Estimates, from a fitted model

# ML-estimated formation enthalpy per atom [eV/atom]; ML-estimated shear modulus [GPa]; ML-estimated mean atomic volume [Å³]; ML-estimated total thermal conductivity [W/(m K)]; ML-estimated temperature of fusion [K]
OsP | -0.40 123 13.68 19 2000
Zn$_4$Ni | -0.18 48.7 13.88 53 940
TeS | 0.00 12.4 27.7 1.9 590
Hf$_4$P$_{11}$ | -0.82 71 16.69 10 1600
PtNbB$_2$ | -0.62 137 10.78 24 2100
Ba2Ge6H13 | -0.14 15.0 14.99 1.8 580
MoCl$_6$ | -0.88 6.8 25.9 1.5 390
Tl$_3$GaSe$_2$ | -0.38 11.9 28.1 0.75 760
ZrH4 | -0.33 51 7.82 14 1100
LiAgSe | -0.73 20.2 19.21 1.0 1200
KCaSbSe$_4$ | -1.03 10.2 30.2 0.9 910
Bi$_{0.87}$Sb$_{0.13}$ | -0.01 13.2 34.8 9 570
HSi$_2$ (space group Pnnm) | 0.02 22.6 17.70 18 770
Li5MnO4 | -2.09 61 8.98 4.0 1500
niobium diiodide | -0.59 12.2 32.5 1.9 1200
CeO$_3$ | -2.86 55 13.18 5.0 1700
selenium dichloride (space group R3m) | -0.34 5.2 28.9 1.3 340
KTlS | -0.82 8.6 30.7 1.0 840
Mn3P2 (space group Ia-3) | -0.56 70 13.14 5.1 1400
BrO | -0.07 5.8 22.1 2.2 270
HfAl$_{1.81}$Zn$_{1.19}$ (space group Pm$\bar{3}$m) | -0.43 76 16.65 53 1600
Co3Al22 | -0.21 49.4 15.61 45 1100
HfAs2H6O10 | -1.63 22.0 11.18 1.9 810
CoSbDy | -0.75 51 20.3 2.2 1700
BaO$_5$Se$_2$ (space group Pbca) | -1.68 16.2 16.81 1.5 900
Ge$_{12}$Co$_{19}$ (space group C2) | -0.21 75 12.29 8 1300
NdAgF$_4$ | -3.25 27.1 14.77 1.3 1100
Ga$_3$O$_4$ | -2.24 76 10.71 12 1900
RuC$_2$ | 0.26 176 9.11 67 2000
Mn2CrGa | -0.20 68 13.33 13 1500
AgBS2 | -0.36 22.8 16.60 1.5 1000
NbAl1.25Cu0.75 | -0.41 89 15.12 25 1600